Estimated by a model fitted to DFT

GaP in F-43m, Cd migration by the interstitial mechanism, zinc-blende, charge +2; ML-predicted HSE06 hybrid DFT; migration barrier 0.81 eV
ZrSiO4 in I41/amd, Sc migration by the interstitial mechanism, zircon-type, charge +1; surrogate HSE06 hybrid DFT; migration barrier 0.28 eV
Si in Fd-3m, diffusion of the Hf<sub>Si</sub>-V<sub>Si</sub> complex, diamond-cubic, +1 charge state; estimated HSE06 hybrid DFT; migration barrier 2.57 eV
Al<sub>5</sub>Y<sub>3</sub>O<sub>12</sub> in Ia-3d, interstitial S diffusion, garnet, +2 charge state; ML-estimated r2SCAN meta-GGA; migration barrier 0.94 eV
ZrO2 in P42/nmc, Mo migration by the interstitial mechanism, tetragonal, charge +2; ML-predicted r2SCAN meta-GGA; migration barrier 1.85 eV
GeO<sub>2</sub> in P4<sub>2</sub>/mnm, interstitial B diffusion, rutile, +3 charge state; estimated HSE06 hybrid DFT; migration barrier 1.05 eV
SiO<sub>2</sub> in P3<sub>2</sub>21, interstitial Br diffusion, α-quartz, -1 charge state; estimated r2SCAN meta-GGA; migration barrier 0.21 eV
ZnO in P63mc, Ge migration by the vacancy mechanism, wurtzite, on Zn's site, paired with a vacancy of Zn, charge 0; ML-estimated r2SCAN meta-GGA; migration barrier 1.74 eV
SiC in P6<sub>3</sub>mc, diffusion of the Cr<sub>Si</sub>-V<sub>Si</sub> complex, 4H, +3 charge state; ML-estimated HSE06 hybrid DFT; migration barrier 5.74 eV
Al<sub>2</sub>O<sub>3</sub> in C2/m, interstitial Ba diffusion, θ-phase, +2 charge state; ML-predicted r2SCAN meta-GGA; migration barrier 1.29 eV
GaInAs<sub>2</sub> in P-4m2, interstitial Ag diffusion, ordered zinc-blende, +2 charge state; ML-predicted r2SCAN meta-GGA; migration barrier 0.48 eV
YF<sub>3</sub> in Pnma, interstitial Ta diffusion, orthorhombic, +2 charge state; ML-predicted r2SCAN meta-GGA; migration barrier 1.68 eV